A fitted model's guesses for possibly hypothetical materials:

Cs$_3$C$_2$Br$_9$ (space group C2/m) was studied in ML-r2SCAN+rVV10 shifted to the HSE06 gap, where its refractive index at 589 nm equals 1.95.
Sb on Ge's site in Ge3P4 (space group P-43m) (in the growth that favours it most) was studied in ML-r2SCAN with HSE06 band edges (remark: further charges may be stable), where its formation energy with Fermi level at valence band top (charge +1) equals 0.50 eV.
GaV$_3$O$_9$ (space group Pccn) was studied in ML-r2SCAN+U shifted to the HSE06 gap, where its birefringence at long wavelengths equals 0.052.
Within ML-r2SCAN meta-GGA, Mg$_4$LiZn (space group I422) is found to have a permittivity at 633 nm (ε1) of -29.2.
Within ML-r2SCAN meta-GGA, HgTh$_2$O$_2$N$_2$ (space group R$\bar{3}$c) is found to have an estimated least direct gap slope with log volume of 0.68 eV.
Within ML-r2SCAN meta-GGA, Sc$_2$Ru$_2$Ni (space group P4/mbm) is found to have a reflectance (450 nm) of 57.3 %.
Within ML-r2SCAN meta-GGA, Al5Si2SbP4 (space group P21) is found to have a size of hydrostatic d of 0.29 pC/N.
CaPdP (space group P6$_3$/mmc) was studied in ML-r2SCAN meta-GGA, where its mean phonon frequency equals 172 cm-1.
Rb$_3$RhIrI$_9$ (space group P$\bar{6}$m2) was studied in ML-HSE06 hybrid DFT, where its refractive index equals 2.10.
Within ML-r2SCAN+rVV10, Pt2SnS6 (space group C2/m) is found to have a gap slope with pressure of -147 meV/GPa.
Ca$_4$P$_2$O (space group Cmce) was studied in ML-r2SCAN+rVV10, where its estimated least direct gap slope with log volume equals 1.36 eV.
Within ML-r2SCAN meta-GGA, a neutral Be vacancy defect ($\mathrm{Vac_{Be}}$) in MgBe$_3$S$_4$ (space group P$\bar{4}$3m) (Be-rich limit) is found to have a unrelaxed formation energy of 5.3 eV.
NbFePtGa (space group I$\bar{4}$m2) was studied in ML-r2SCAN meta-GGA, where its interband ε2 (0.5 eV) equals 50.
Ba$_2$AuAl$_7$ (space group P$\bar{4}$m2) was studied in ML-r2SCAN meta-GGA, where its elastic constant (C66) equals 35.3 GPa.
Within ML-r2SCAN with HSE06 band edges, an Al-on-S antisite defect ($\mathrm{Al_{S}}$) in lithium aluminum disulfide (space group P$\bar{4}$m2) (under the most favorable growth conditions for the defect) (remark: further charges may be stable) is found to have a formation energy with Fermi level at valence band top (charge +1) of 1.26 eV.
Within ML-r2SCAN meta-GGA, MgBeSi$_2$Sb$_4$ (space group P4$_2$nm) is found to have a magnetic moment of 0.000 μB/atom.
Y$_4$AlGeN$_2$ (space group P$\bar{6}$m2) was studied in ML-r2SCAN meta-GGA, where its resistivity times mean free path along best axis equals 14.7 ×10⁻¹⁶ Ω m².
Within ML-r2SCAN meta-GGA, Y$_3$Tm$_2$Ta$_4$N$_6$ (space group I$\bar{4}$m2) (remark: 4f moments left out) is found to have a magnetic moment of 0.000 μB/atom.
ScOs2 (space group Fd-3m) was studied in ML-r2SCAN meta-GGA, where its states at Fermi level with spin-orbit coupling equals 0.98 per eV per atom.
La$_2$Cu$_3$PtGe$_4$ (space group P$\bar{4}$m2) was studied in ML-r2SCAN meta-GGA, where its volume equals 18.4 Å³/atom.
Within ML-r2SCAN meta-GGA, Ni$_2$Sn$_3$Sb (space group Fmm2) is found to have a lead of parallel spins over the best other order of 0 meV per magnetic atom.
K$_2$NaBSb$_2$ (space group Ibam) was studied in ML-r2SCAN+rVV10, where its hole mass (along c) equals 0.63 m_e.
A Dy dopant on a Cd site ($\mathrm{Dy_{Cd}}$) in Cd$_2$SnSiAs$_4$ (space group I$\bar{4}$) (under the most favorable growth conditions for the defect) was studied in ML-r2SCAN+rVV10 with HSE06 band edges (remark: further charges may be stable), where its formation energy with Fermi level at valence band top (charge 0) equals 1.97 eV.
H$_{31}$C$_{26}$SN$_3$O$_4$ (space group P$\bar{1}$) was studied in ML-r2SCAN+rVV10, where its volume equals 8.77 Å³/atom.
ThAl10VRe (space group P-6) was studied in ML-r2SCAN meta-GGA, where its interband ε2 (0.75 eV) equals 42.8.
An Ag dopant on an In site ($\mathrm{Ag_{In}}$) in ZnIn$_2$GeN$_4$ (space group I$\bar{4}$2m) was studied in ML-r2SCAN+rVV10 with HSE06 band edges (remark: further charges may be stable), where its transition level below conduction band (+1/0) equals 1.05 eV.
Within ML-r2SCANh, Cs3AgPd2Te2S (space group Cmcm) is found to have an estimated least direct gap of 1.73 eV.
BaLaIn (space group P4/nmm) was studied in ML-r2SCAN meta-GGA, where its Poisson ratio equals 0.282.
Within ML-r2SCAN+rVV10, KN$_2$SSe$_2$F$_5$ (space group P2$_1$/m) is found to have an electron density of states mass of 4.0 m_e.
Bi$_3$ZnCrS$_7$ (space group P6$_3$) was studied in ML-r2SCAN meta-GGA, where its electron mass (in the ab plane) equals 2.05 m_e.
Within ML-r2SCAN meta-GGA, Ca$_2$ScGaO$_5$ (space group Ima2) (at 300 kelvin) is found to have a frequency below which heat is carried (50%) of 68.7 cm-1.
Within ML-r2SCAN+rVV10, MgAl2TeSeS2 (space group R3m) is found to have a density of 3.43 g/cm³.